# A fitted model's guesses for known or invented materials (not simulated directly)

[ML-r2SCAN+rVV10] ZrFe₁₅P₆₄ in C2, (1 1 2) face: ionization potential = 5.2 eV
[ML-DFT (r2SCAN)] Cd₂Ru₂O₇ in Fd-3m, (1 1 0) face: ionization potential = 5.7 eV
[ML-DFT (r2SCAN)] Hg3TeSe2 in C2, (11-1) surface: ionization potential = 5.6 eV
[ML-r2SCAN+D4] Cs₂LiCl₃ in Cmcm, (2 2 1) face: ionization potential = 6.1 eV
[ML-r2SCAN+rVV10] CdMn2WO6 in R3, (10-17) surface: ionization potential = 5.1 eV
[ML-DFT (r2SCAN)] PdGeSbO6 in C2/c, (001) surface: ionization potential = 6.7 eV
[ML-DFT (r2SCAN)] In₃AsS₃ in Cm, (0 1 0) face: ionization potential = 5.9 eV
[ML-r2SCAN+rVV10] KGa₂RuO₆ in Cmcm, (0 0 1) face: ionization potential = 3.8 eV
[ML-DFT (r2SCAN)] Y₆Mg₃O₂N₂H₂S₆ in P-1, (1 -2 2) face: ionization potential = 5.1 eV
[ML-DFT (r2SCAN)] K₄RuO₅ in Pmc2₁, (0 1 0) face: ionization potential = 2.6 eV
[ML-DFT (r2SCAN)] MgCdS₂ in I4₁/amd, (1 1 2) face: ionization potential = 5.6 eV
[ML-r2SCAN+rVV10] (BrC)(C₂) in P2₁/c, (0 0 1) face: ionization potential = 5.5 eV
[ML-DFT (r2SCAN)] YSc₁₅Ta₁₆O₆₄ in C2, (0 1 1) face: ionization potential = 7.1 eV
[ML-DFT (r2SCAN)] Sc2SnTe4 in C2/m, (101) surface: ionization potential = 4.9 eV
[ML-DFT (r2SCAN)] YInF₆ in R-3, (01-12) face: ionization potential = 9.5 eV
[ML-r2SCAN+rVV10] CdBi₂S₄ in P-3m1, (0001) face: ionization potential = 6.5 eV